Estimates, from a fitted model

Columns: ML-estimated forbidden gap [eV]; ML-estimated modulus of compression [gigapascals]
Al0.08Ga0.92As: 1.51 74
Ba0.01Sr2.99SiO: 0.83 53
CdHo2O4: 4.00 139
ZrV2AgS10: 1.17 32.5
HgSe0.01S0.99: 1.60 30.7
Cs2Pt0.93Bi0.08I5.92: 1.27 13.2
Ag2PtO2: 0.43 110
Cd3AsS4Br: 2.54 35.5
Cs4MnBr6: 4.91 14.0
BaCl2O4: 3.51 28.0
HfCo0.25Rh0.75Sb (F-43m, no. 216): 1.20 147
Li8B8O5: 2.70 80
Cu0.06Zn0.94Hg3S2Cl4: 2.39 27.3
Al2FeSe4: 1.93 40.6
K2PdAu3Se3Br7: 1.62 15.3
BaZnSe2: 2.68 43.9